Estimates for ideal, clean interfaces

[surrogate r2SCAN+rVV10] RbLuSe2(10-14)/CoSb3(110): work of separation = 0.71 J/m²
[surrogate r2SCAN+rVV10] Ba3In2O6(001)/Ba3V2O8(0001): work of separation = 0.64 J/m²
[surrogate r2SCAN+rVV10] P-3m1 Cs2PtC2(10-10) on Pmc21 AlGaN2(100) [wurtzite (11-20)]: work of separation = 0.61 J/m²
[surrogate r2SCAN+rVV10] Pnma Ir2Si(001) on I-42d CuInS2(101) (remark: this method failed a lab check: work of separation): work of separation = 1.86 J/m²
[surrogate r2SCAN+rVV10] Re(0001)/TeO3(0001) (remark: this method failed a lab check: work of separation): work of separation = 5.61 J/m²
[surrogate r2SCAN+rVV10] HoHg(110)/PbSb2O6(11-20) (remark: this method failed a lab check: work of separation): work of separation = 3.56 J/m²
[surrogate r2SCAN+rVV10] C2/m Ta2Te3(20-1) on P-3m1 NiTe2(0001): work of separation = 0.33 J/m²
[surrogate r2SCAN+rVV10] 6H SiC(0001)B on Fm-3m SnF3(111): work of separation = 1.81 J/m²
[surrogate r2SCAN+rVV10] Hf3AlN(010)/HfN(100): work of separation = 2.8 J/m²
[surrogate r2SCAN+rVV10] Pm-3m LiTl(110) on I4/mmm ZrAl3(001): work of separation = 1.49 J/m²
[surrogate r2SCAN+rVV10] SiGe(110)/Y6WO12(11-20): work of separation = 1.07 J/m²
[surrogate r2SCAN+rVV10] Bi4Se3(0001)/Cr2AlC(0001): work of separation = 2.65 J/m²
[surrogate r2SCAN+rVV10] Fm-3m Ni(100) on Pm-3m HoRh(110): work of separation = 3.6 J/m²
[surrogate r2SCAN+rVV10] BaAg5(11-21)/YbHg(110): work of separation = 1.67 J/m²
[surrogate r2SCAN+rVV10] LaPt2(110)/Nb4O5(100): work of separation = 2.97 J/m²
[surrogate r2SCAN+rVV10] Ir(001) on top of Hf-terminated aluminium diboride-structured HfB2(0001) (remark: this method has passed no lab check, and failed one on pairs that react): work of separation = 7.08 J/m²